Estimates for ideal, clean interfaces

Cmcm ZrSi(111) on P6/mmm LaZn5(10-10)
functional: ML-predicted r2SCAN+rVV10
W_sep: 2.4 J/m²

As (0001) on Zr2Se (110)
functional: ML-predicted r2SCAN+rVV10
W_sep: 2.6 J/m²

TaMoN (001) on LaOCl (001)
functional: ML-predicted r2SCAN+rVV10
remark: this method failed a lab check: work of separation
W_sep: 0.5 J/m²

Y3Ge5 (010) on Hf2Si (101)
functional: ML-predicted r2SCAN+rVV10
W_sep: 2.8 J/m²